The ML-estimated energy gap of HgAsSe is on the order of 0.89 eV.

The ML-estimated energy gap of K4Hf3S14 is on the order of 2.35 eV.

The ML-estimated energy gap of FeCdMo3O8 is on the order of 0.99 eV.

The ML-estimated energy gap of Mn0.4Fe0.6Ga2O4 is on the order of 2.66 eV.

The ML-estimated energy gap of YbMg1.2Zn0.8Sb2 is on the order of 0.19 eV.

The ML-estimated energy gap of Cd0.01Ga0.99P0.99S0.01 is on the order of 2.55 eV.

The ML-estimated energy gap of LiInO0.06S1.94 is on the order of 3.13 eV.

The ML-estimated energy gap of Al3CuS5 is on the order of 2.95 eV.

The ML-estimated energy gap of Pb0.77Ge0.23Se is on the order of 0.48 eV.

The ML-estimated energy gap of CsPbI2.39Br0.61 is on the order of 2.12 eV.

The ML-estimated energy gap of Sr2GaNbSe6 is on the order of 2.01 eV.

The ML-estimated energy gap of P2_1/c Cs2ZnSn3S8 is on the order of 3.02 eV.